Estimates, from a fitted model

# ML-estimated incompressibility [GPa]; ML-estimated formation enthalpy [eV/atom]; ML-estimated fusion temperature [K]
Lu-Er compound LuEr (Pm$\bar{3}$m, #221): 46 -0.10 1726
AlH$_{2}$C$_{3}$O: 20 -0.46 683
Sc$_{2}$GeO$_{4}$: 140 -3.16 1877
Cs1.5Na0.5MgC2O6: 45 -2.14 977
Dy$_{4}$N$_{3}$S$_{4}$: 100 -1.88 1808
Pd$_{2}$C$_{6}$S$_{11}$: 11 0.14 521
Ca-Zr-Nb-V compound CaZrNbV: 69 0.05 1325
LaO: 130 -3.13 2674
Ta3Pd: 230 -0.19 2263
La3Ni0.5Mg1.5O6.95: 130 -3.31 2085
Sr-Sn compound SrSn$_{2}$: 37 -0.53 1144
CaIF: 24 -3.03 1148
LaMg$_{3}$P$_{3}$ (lanthanum magnesium phosphide): 59 -1.06 1694
LaMn$_{0.9}$Ga$_{0.1}$O$_{3}$ (lanthanum manganese gallium oxide): 140 -2.97 2005
HoMo2: 150 -0.01 2062
CsCrTe$_{2}$ (cesium chromium telluride) (P$\bar{3}$m1, #164): 32 -0.76 1195